Machine-learning estimates, not calculations

When tetragonal NbAs(103) deposited on cubic LaMg3(110) is calculated with ML-r2SCAN+rVV10, the work of separation is 2.26 J/m².
When Pm-3m VIr3(110) on Cmcm CrB(010) is calculated with ML-r2SCAN+rVV10, the work of separation is 5.07 J/m².
When cubic NaCl(100) deposited on rhombohedral MoS2(0001) is calculated with ML-r2SCAN+rVV10, the work of separation is 0.24 J/m².
When P63/mmc ScTe(10-10) on Pm-3m FeCo(110) is calculated with ML-r2SCAN+rVV10, the work of separation is 1.47 J/m².
We ran ML-r2SCAN+rVV10 on P21/c Co2Al9(001) on Fm-3m LaSe(100) and found that its work of separation is 1.69 J/m².
We ran ML-r2SCAN+rVV10 on Pnma NiSi(001) on Pm-3m NbRh3(100) and found that its work of separation is 4.48 J/m².
When cubic ScAuSn(100) deposited on hexagonal WS2(0001) is calculated with ML-r2SCAN+rVV10, the work of separation is 0.5 J/m².
When orthorhombic NiGe(001) deposited on tetragonal CuInSe2(101) is calculated with ML-r2SCAN+rVV10 (remark: this method failed a lab check: work of separation), the work of separation is 1.08 J/m².
We ran ML-r2SCAN+rVV10 on I41/amd HfSiO4(110) on Fd-3m ZnFe2O4(100) and found that its work of separation is 1.47 J/m².
We ran ML-r2SCAN+rVV10 on cubic MgTe2(100) deposited on tetragonal CaWO4(112) and found that its work of separation is 0.72 J/m².
When hexagonal Nd(0001) deposited on orthorhombic Ag3Sn(001) is calculated with ML-r2SCAN+rVV10, the work of separation is 2.18 J/m².
We ran ML-r2SCAN+rVV10 on cubic HoS(100) deposited on orthorhombic NdScO3(100) (remark: this method failed a lab check: work of separation) and found that its work of separation is 1.31 J/m².
When C2/m TaSb2(10-1) on P63/mmc C(0001) is calculated with ML-r2SCAN+rVV10, the work of separation is 0.33 J/m².
When cubic NaBr(110) deposited on orthorhombic BaPdS2(110) is calculated with ML-r2SCAN+rVV10, the work of separation is 0.29 J/m².
When orthorhombic Sc2S3(001) deposited on tetragonal Ba3SiO5(112) is calculated with ML-r2SCAN+rVV10, the work of separation is 1.57 J/m².
When tetragonal VNi3(001) deposited on monoclinic Ba3As14(010) is calculated with ML-r2SCAN+rVV10 (remark: this method failed a lab check: work of separation), the work of separation is 2.71 J/m².
When tetragonal Pd4S(110) deposited on hexagonal Ti(10-10) is calculated with ML-r2SCAN+rVV10, the work of separation is 5.47 J/m².
When P63/mmc La(0001) on I4/mmm TiAl3(101) is calculated with ML-r2SCAN+rVV10, the work of separation is 2.67 J/m².
We ran ML-r2SCAN+rVV10 on orthorhombic ZnO2H2(001) deposited on orthorhombic BeSiN2(010) and found that its work of separation is 2.56 J/m².
When tetragonal MoSi2(001) deposited on cubic LiI(100) is calculated with ML-r2SCAN+rVV10 (remark: this method failed a lab check: work of separation), the work of separation is 0.33 J/m².
We ran ML-r2SCAN+rVV10 on Cmcm YSi(010) on P-6m2 LiPd(10-10) and found that its work of separation is 3.09 J/m².
We ran ML-r2SCAN+rVV10 on Pm-3m LaMg(111) on I4/mmm In(001) and found that its work of separation is 2.3 J/m².
We ran ML-r2SCAN+rVV10 on cubic ZrW2(111) deposited on cubic ScRh3(111) and found that its work of separation is 5.35 J/m².
We ran ML-r2SCAN+rVV10 on Pm-3m CoAl(100) on P-43m Cu3NbSe4(100) (remark: this method failed a lab check: work of separation) and found that its work of separation is 2.63 J/m².